triclinic MgZn<sub>2</sub>S<sub>6</sub>O<sub>15</sub> (space group P1), vacant oxygen site (VO) by ML-DD-RSH-CAM (remark: further charges may be stable) -> (+/0) defect level above the top of the valence band 3.3 eV
monoclinic Rb<sub>2</sub>Y<sub>2</sub>PuS<sub>6</sub> (space group C2/m), sulfur interstitial (S<sub>i</sub>) by ML-r2SCAN+rVV10 with HSE06 band edges (remark: further charges may be stable) -> (+/0) defect level above the top of the valence band 0.5 eV